Properties predicted by machine learning for real and hypothetical materials (not calculations):

Calculations on CuCrZrS₄ (#91) with ML-r2SCAN meta-GGA yield an ion-clamped dielectric constant (r²SCAN) of 12.0. Calculations on Ba₃ScAl₃H₁₅F₃ (#147) with ML-HSE06 hybrid DFT yield an ε_∞ of 3.27.